Task: estimate the ML-r2SCAN+rVV10 result for In3Zn3Mg2NaTe9Se (C2).
Answer: ρ 4.95 g cm⁻³

Task: estimate the ML-DFT-r2SCAN result for Zr3AlO (Pmn21).
Answer: ρ 5.96 g cm⁻³

Task: estimate the ML-r2SCAN+rVV10 result for Eu2CsCl6 (P-31m).
Answer: ρ 3.20 g cm⁻³

Q: What does ML-DFT-HSE06 give for Sc7O13 (P-1)?
A: The ρ is 3.77 g cm⁻³.